* tetragonal Y2Ir4ZnGa3(112) slab (P-4m2): ML-r²SCAN work function Φ 4.3 eV
* amorphous As11Sb7Te61Se21: ML-r2SCAN+rVV10 (remark: a learned potential made the glass) formation energy E_f 0.1 eV per atom
* tetragonal ScVAu4(101) slab (P4/mmm): ML-r²SCAN work function Φ 4.4 eV
* orthorhombic Fe6SB2(111) slab (Immm): ML-RPBE DFT-RPBE adsorption energy E_ads of N -0.7 eV
* monoclinic Sr3NiInO6 (C2/c): ML-r2SCAN+U and HSE06 optical dielectric constant 4.2
* KTaO3/SrHfO3 (substrate: SrSnO3(001)): an ML model of a dielectric-dependent hybrid+SOC (remark: this method failed a lab check) VBO (KTaO3 relative to SrHfO3) 0.4 eV
* PtTe3 bilayer: ML-r2SCAN+rVV10 (remark: this method failed a lab check) work of adhesion (Wad) 0.50 J/m^2
* monoclinic Ba6P3ICl2 (C2/m): ML-HSE06 predicted electronic band gap 1.9 eV
* monoclinic SmNdBe2O5(20-1) slab (C2): ML-r²SCAN (remark: 4f levels left out) VBM depth below vacuum 5.5 eV
* hexagonal BaCa2Lu6O12 (P-6): ML-HSE06 predicted electronic band gap 4.6 eV
* rhombohedral Rh2Ge3Te3(0001) slab (R-3): ML-r²SCAN surface formation energy 0.9 J/m^2
* 1L-WSe2 in contact with NiSi2 (111): ML-r2SCAN+rVV10 ideal work of separation (unrelaxed) 0.4 J/m^2
* trigonal MnAg3Sn4 (P-3m1): ML-r²SCAN plasma frequency ωp 5.3 eV
* monoclinic CdCr2O2F6 (C2): ML-r2SCAN+U effective mass of electrons 13 mₑ
* orthorhombic Ti(TeO4)2 (Pnma): ML-r2SCAN+rVV10 formation energy from the elements -1.6 eV per atom
* monoclinic SrCoWO6 (C2): ML-r²SCAN predicted electronic band gap 1.0 eV
* a-Zr0.6Si0.17La0.17Hf0.06O1.915: ML-r2SCAN+rVV10 (remark: a learned potential made the glass) formation energy E_f -3.6 eV per atom
* tetragonal Y5AgTe4 (I4/m): ML-r²SCAN predicted electronic band gap 0.0 eV
* PrAlO3 (10-14)/InSe (0001) [P-6m2] heterointerface: ML-r2SCAN+rVV10 with HSE06 band edges (remark: 4f levels left out) VBO (PrAlO3 relative to InSe) -2.0 eV
* TaB2 (10-11) on top of Al (111): ML-r2SCAN+rVV10 (remark: this method failed a lab check) ideal work of separation (W_sep) 2.3 J/m^2
* crystalline MoN gate on HfO2: ML-r²SCAN (remark: a learned potential made the glass; this method failed a lab check) WF_eff 4.1 eV
* ZrHf2N (Cmmm): ML-r2SCAN, quasi-harmonic to first order r2SCAN-calculated average linear thermal expansivity at room temperature 6 ×10⁻⁶ K⁻¹
* monoclinic CsLiMg2Tl13Br19 (C2): ML-r2SCAN+rVV10 modulus of rigidity 6 GPa
* monoclinic KBeB3O6 (P2_1), B-site Si: ML-r2SCAN with HSE06 band edges (remark: further charges may be stable) (-/0) CTL above the VBM 4.7 eV